Crystal & Functional & Unrelaxed separation energy per unit area [J/m²] \\
\hline
monolayer α-In2Se3 (octahedral In down) on Td-MoTe2 & ML-r2SCAN+rVV10 & 0.27 \\
Co(0001)/1L-α-In$_{2}$Se$_{3}$ (tetrahedral In down) junction & ML-r2SCAN+rVV10 & 2.00 \\
VTe$_{2}$/1L-phosphorene junction & ML-r2SCAN+rVV10 & 0.30 \\
Y(0001)/1L-WSSe (Se side down) junction & ML-r2SCAN+rVV10 & 1.45 \\
monolayer SnS2 on CuZn(110) & ML-r2SCAN+rVV10 & 4.73 \\
monolayer WSSe (S side down) on Rh(110) & ML-r2SCAN+rVV10 & 1.63 \\
Pt$_{3}$Sn(111)/1L-TiS$_{3}$ junction & ML-r2SCAN+rVV10 & 1.13 \\
NiSi$_{2}$(111)/1L-ZrNCl junction & ML-r2SCAN+rVV10 & 0.27 \\
Al(100)/1L-GaS junction & ML-r2SCAN+rVV10 & 0.27 \\
monolayer SnO on Ni(111) & ML-r2SCAN+rVV10 & 1.76 \\
Ag(100)/1L-HfS$_{2}$ junction & ML-r2SCAN+rVV10 & 0.78 \\
monolayer SnSe on RhTe2 & ML-r2SCAN+rVV10 & 0.43 \\